Values estimated by a neural network for possibly hypothetical materials

ML-r2SCAN gives NbHgF6 (C2/m, no. 12) a hole effective mass of 3 m_e.

ML-r²SCAN+rVV10 gives CdSr2SnSe4 (Imma, no. 74) a hole effective mass of 0.6 m_e.

ML-r²SCAN+U predicts that Na2WOF6 (Cm) has a hole effective mass of 18 m_e.

ML-r²SCAN+rVV10 predicts that RbZnInAs2 (C2/m, no. 12) has a hole effective mass of 0.6 m_e.

ML-HSE06 with spin-orbit coupling where it matters, averaged at 300 K, over all directions predicts that LiBaInS3 (Cmcm, no. 63) (carriers: holes) has an avg. m_h* at the HSE06 level of 1.1 m_e.

ML-r2SCAN gives Ac(HF)(BF4)2F (P21/m) a hole effective mass of 11 m_e.

ML-r2SCAN predicts that RaHf(FeO3)2 (R-3, no. 148) has a hole effective mass of 3.0 m_e.

ML-r²SCAN+rVV10 predicts that Ba3SmInS6 (P4mm) has a hole effective mass of 1.3 m_e.

ML-r2SCAN gives La24ZrTi11O60 (Pm, no. 6) a hole effective mass of 5 m_e.

ML-r²SCAN+rVV10 predicts that FeSi6Sn3BO18 (P-1) has a hole effective mass of 6 m_e.

ML-r²SCAN+rVV10 predicts that C12H16N4Ag (C2/c, no. 15) has a hole effective mass of 7 m_e.

ML-r2SCAN predicts that Na5Co2Te4Br (I4mm) has a hole effective mass of 1.2 m_e.

ML-r2SCAN gives Pt2As2S7 (Fd-3m) a hole effective mass of 1.0 m_e.

ML-r2SCAN predicts that Cs2Li4Sc2H2O7 (P2/m, no. 10) has a hole effective mass of 4 m_e.

ML-r²SCAN+rVV10 predicts that Rb2Cu2PdBr6 (C2/m, no. 12) has a hole effective mass of 3.1 m_e.

ML-r²SCAN+rVV10 predicts that SbAsF6 (Pm) has a hole effective mass of 3 m_e.

ML-r²SCAN+rVV10 gives Rb3Sb5Cd2S10 (Pnnm, no. 58) a hole effective mass of 1.7 m_e.

ML-r²SCAN+rVV10 predicts that Cu2SnPbBr2Cl2O2 (Cmcm, no. 63) has a hole effective mass of 5 m_e.

ML-r²SCAN+U predicts that YbGa4O8 (C2/m, no. 12) has a hole effective mass of 6 m_e.

ML-r2SCAN predicts that ZnGa2P2S (Pmn21, no. 31) has a hole effective mass of 0.5 m_e.

ML-r²SCAN+rVV10 gives Pr3S2F5 (P21/c, no. 14) a hole effective mass of 1.5 m_e.

ML-r²SCAN+U gives Ba4InRh2O9 (P321, no. 150) a hole effective mass of 7 m_e.

ML-r²SCAN+U predicts that SrLu2NiHg2O8 (Cc, no. 9) has a hole effective mass of 4 m_e.

ML-r²SCAN+rVV10 predicts that C10H10BrNO3Te (P-1) has a hole effective mass of 5 m_e.

ML-r²SCAN+U gives Mg7NiMn6O14 (R-3, no. 148) a hole effective mass of 5 m_e.

ML-r2SCAN predicts that SrNdBS4 (P21/m, no. 11) has a hole effective mass of 0.7 m_e.

ML-r²SCAN+rVV10 gives Fr14K10Rb7Li5O18 (Amm2) a hole effective mass of 5 m_e.

ML-r²SCAN+rVV10 predicts that K3Cu2I7 (Ccce, no. 68) has a hole effective mass of 1.2 m_e.

ML-r²SCAN+rVV10 gives C13H23BN2 (P21, no. 4) a hole effective mass of 10 m_e.

ML-r2SCAN gives K4Ba3S5 (P21/c, no. 14) a hole effective mass of 4 m_e.

ML-r2SCAN gives KInBr2F2 (P4/mmm, no. 123) a hole effective mass of 1.6 m_e.

ML-r2SCAN predicts that Cu2SiO3(O2) (P2/c, no. 13) has a hole effective mass of 4 m_e.